formula  symmetry  case  method  κ_lat (grain size 100 nm) [W/mK]
Ca2CrSbO6  Pc  at 300 K  ML-DFT-r2SCAN  3.99
PaSr4AsS7O6  P312, no. 149  at 300 K  ML-DFT-r2SCAN  0.76
C6H8NNaO5  Ima2, no. 46  at 300 K  ML-DFT-r2SCAN  1.41
IrSnGaS2  Cm, no. 8  at 300 K  ML-r2SCAN+rVV10  5.1
Sr5N2S2  C2/m, no. 12  at 300 K  ML-r2SCAN+rVV10  1.82
RuHf7BaO16  P1, no. 1  at 300 K  ML-DFT-r2SCAN  2.65
Na2NiF4  P21/c  at 300 K  ML-DFT-r2SCAN  2.25
V6Ra3S6O29  P2_1, no. 4  at 300 K  ML-r2SCAN+U  0.96
Ga2CaSiSe6  P1, no. 1  at 300 K  ML-DFT-r2SCAN  0.70
TlGa25SbAs25  R3  at 300 K  ML-r2SCAN+rVV10  5.1
Ag2SnBr6  Fm-3m  at 300 K  ML-r2SCAN+rVV10  0.425
ScPSe4  P-1, no. 2  at 300 K  ML-r2SCAN+rVV10  1.39